Estimates, from a fitted model

For each compound: ML-estimated second-order elastic constant C13 [GPa]; ML-estimated bulk modulus K [GPa]; ML-estimated shear modulus G [gigapascals]
BaLi2Ta2Se7 [I4/mmm]: 21.9, 44, 23.0
NaYbCl$_{4}$: 13.5, 24, 10.7
GaPSe$_{4}$: 22.4, 25, 14.0
Ag3ErIn6S12: 45.2, 65, 21.1
Zr$_{3}$Ge: 68, 110, 59
Sr2I3Br: 12.5, 22, 10.4
Gd$_{5}$Mg$_{3}$Si$_{10}$: 42.8, 80, 55
ordered K$_{0.4}$Rb$_{0.6}$C$_{5}$: 20.3, 79, 53
Hf0.6Ce0.4O2: 103, 180, 85
CrAu$_{2}$: 111, 130, 42.3
Dy$_{3}$Hg: 42.5, 54, 26.3
SmO0.9S0.1Br: 23.3, 49, 27.8